Calculated results with some random noise added

{"formula": "silicon", "case": "Bi_Si-F_i complex", "xc": "approximate HSE06", "binding energy of the pair in charge state 0 [eV]": 0.7}
{"formula": "α-quartz SiO2", "case": "C on O's site next to Ga on Si's site", "xc": "approximate HSE06", "remark": "C_O–Ga_Si(-3) may not be converged; C_O–Ga_Si can rearrange into a lower defect", "binding energy (positive if they attract) (C_O(-2) + Ga_Si(-1) → C_O–Ga_Si(-3)) [eV]": -1.63}
{"formula": "β-Si3N4", "case": "carbon on the nitrogen site paired with a vacancy on the nitrogen site", "xc": "approximate HSE06", "binding energy (Fermi level at the conduction band's bottom) [eV]": -0.93}
{"formula": "θ-Al2O3", "case": "Ga substituting for Al directly beside Hf on the Al sublattice", "xc": "approximate HSE06", "binding energy associated with Ga_Al(0) + Hf_Al(+1) → Ga_Al–Hf_Al(+1) [eV]": 0.02}
{"formula": "alpha-Ge", "case": "F at an interstitial site as a nearest neighbour of Al on the Ge sublattice", "xc": "approximate HSE06", "binding energy of the -2 complex [eV]": 0.3}
{"formula": "wurtzite GaN", "case": "aluminum replacing a gallium atom next to germanium replacing a gallium atom", "xc": "approximate HSE06", "energy lowering upon pairing, Al_Ga(0) + Ge_Ga(+1) → Al_Ga–Ge_Ga(+1) [eV]": -0.09}
{"formula": "hafnon, HfSiO4", "case": "one N atom in place of a host O atom directly beside the P_Si substitutional defect", "xc": "approximate HSE06", "binding energy for all-neutral constituents [eV]": 5.46}
{"formula": "wurtzite ZnO", "case": "Sn_Zn-Sn_Zn complex", "xc": "approximate HSE06", "remark": "Sn_Zn–Sn_Zn(+4) may not be converged", "fixed-charge binding energy for Sn_Zn(+2) + Sn_Zn(+2) → Sn_Zn–Sn_Zn(+4) [eV]": -1.36}
{"formula": "zinc-blende AlAs", "case": "Si occupying one Al site immediately neighbouring a vacancy on the As sublattice", "xc": "approximate HSE06", "remark": "Si_Al–v_As can rearrange into a lower defect", "binding energy evaluated at the conduction band's bottom [eV]": 1.22}
{"formula": "bulk hexagonal BN", "case": "O at a site normally held by N and C at a site normally held by B on neighbouring sites", "xc": "approximate HSE06", "binding energy (positive if they attract) (C_B(+1) + O_N(+1) → C_B–O_N(+2)) [eV]": -2.62}
{"formula": "bixbyite In2O3", "sg": "Ia-3", "case": "nearest-neighbor pair of Ti substituting for In and Ga on the In site", "xc": "approximate HSE06", "binding energy when E_F lies at mid-gap [eV]": 0.34}
{"formula": "zinc-blende GaAs", "sg": "F-43m", "case": "Be on Ga's site next to Zn on Ga's site", "xc": "approximate HSE06", "binding energy of the -2 complex [eV]": -0.8}
{"formula": "crystalline InGaZnO4, with Ga and Zn ordered in rows", "case": "Ga_Zn substitution paired with a vacant O site", "xc": "approximate HSE06", "binding energy evaluated at mid-gap [eV]": -1.36}
{"formula": "monoclinic HfO2", "case": "nearest-neighbour pair of the Si-on-Hf substitution and the W_Hf substitutional defect", "xc": "approximate HSE06", "binding energy of the 0 complex [eV]": -0.18}
{"formula": "4H-SiC", "case": "nearest-neighbor pair of Ge replacing a Si atom and Al substituting for Si", "xc": "approximate HSE06", "binding energy in the neutral charge state [eV]": -0.22}
{"formula": "cubic Y2O3", "sg": "Ia-3", "case": "Hf_Y-Zr_Y complex", "xc": "approximate HSE06", "Fermi-level-dependent binding energy at the host's own trapped hole's level [eV]": -0.15}
{"formula": "wurtzite AlN", "case": "vacancy left by a missing N atom and the Al vacancy side by side", "xc": "approximate HSE06", "remark": "v_Al can rearrange into a lower defect", "pair binding energy (v_Al(-2) + v_N(+1) → v_Al–v_N(-1)) [eV]": 2.56}
{"formula": "monoclinic ZrO2", "sg": "P21/c", "case": "Ca_Zr-La_Zr pair", "xc": "approximate HSE06", "binding energy (positive if they attract) (Fermi level at the conduction band's bottom) [eV]": 0.08}
{"formula": "rock-salt MgO", "case": "nearest-neighbor pair of Li substituting for Mg and a Li_Mg substitution", "xc": "approximate HSE06", "binding energy (positive if they attract) (Li_Mg(-1) + Li_Mg(0) → Li_Mg–Li_Mg(-1)) [eV]": -0.25}
{"formula": "2H-MoS2", "sg": "P63/mmc", "case": "substitutional selenium on the sulfur sublattice beside chlorine replacing a sulfur atom", "xc": "approximate HSE06", "remark": "Cl_S–Se_S(0) has its parts in two layers", "neutral-state association energy [eV]": 0.4}
{"formula": "beta-Ga2O3", "sg": "C2/m", "case": "Be_Ga-N_O pair", "xc": "approximate HSE06", "remark": "Be_Ga–N_O(+6) has rearranged away from the named sites; the host may rearrange around Be_Ga–N_O(+6); Be_Ga–N_O(+6) may not be converged", "fixed-charge binding energy for Be_Ga(+1) + N_O(+4) + h⁺ → Be_Ga–N_O(+6) [eV]": 2.05}
{"formula": "diamond", "case": "nearest-neighbor pair of substitutional Si on the C sublattice and a Be atom occupying a C site", "xc": "approximate HSE06", "charge-conserving binding energy for Be_C(-2) + Si_C(0) → Be_C–Si_C(-2) [eV]": -1.89}
{"formula": "cubic InP", "sg": "F-43m", "case": "N on P's site next to Si on In's site", "xc": "approximate HSE06", "binding energy for all-neutral constituents [eV]": 0.48}
{"formula": "zinc-blende GaP", "case": "vacancy of Ga next to interstitial H", "xc": "approximate HSE06", "remark": "v_Ga can rearrange into a lower defect", "fixed-charge binding energy (q = -2) [eV]": 2.84}
{"formula": "rhombohedral LaAlO3", "case": "Hf_Al-V_La complex", "xc": "approximate HSE06", "complex binding energy, Hf_Al(+1) + v_La(-2) → Hf_Al–v_La(-1) [eV]": 0.29}
{"formula": "Hf0.5Zr0.5O2 in hafnia's polar orthorhombic form, with Hf and Zr in alternate (001) planes", "case": "V_Hf-V_O pair", "xc": "approximate HSE06", "remark": "the host may rearrange around v_Hf–v_O(0); v_Hf(0) can rearrange into a lower defect; the host may rearrange around v_Hf(0); v_Hf can rearrange into a lower defect", "binding energy, neutral complex from neutral partners [eV]": 6.08}
{"formula": "bulk 2H-WSe2", "case": "oxygen in place of one selenium atom paired with oxygen on the selenium site", "xc": "approximate HSE06", "binding energy (positive if they attract) (O_Se(0) + O_Se(0) → O_Se–O_Se(0)) [eV]": 0.31}
{"formula": "fluorite CaF2", "case": "Na substituting for Ca and Na on the Ca sublattice on neighbouring sites", "xc": "approximate HSE06", "binding energy evaluated at the conduction band's bottom [eV]": -0.25}
{"formula": "rutile GeO2", "case": "F substituting for O paired with Sb on the Ge site", "xc": "approximate HSE06", "binding energy (positive if they attract) (between neutral defects) [eV]": 0.2}